ML estimates.

- Mo(110) on RuB2(110): ML-r²SCAN+rVV10 (remark: this method failed a lab check) interfacial work of separation 5.0 J m⁻²
- La2HfSe5 [Pnma]: ML-r2SCAN shear modulus 35 GPa
- Zn0.4375Mg0.5625Te/Al0.75Ga0.25As0.25Sb0.75 on InP(001): ML-HSE06 + spin-orbit coupling (remark: this method failed a lab check) barrier height for holes going from Zn0.4375Mg0.5625Te to Al0.75Ga0.25As0.25Sb0.75 -0.7 eV
- HfS3(001) on top of CaMg2As2(0001): ML-r²SCAN+rVV10 (remark: this method failed a lab check) interfacial work of separation 0.5 J m⁻²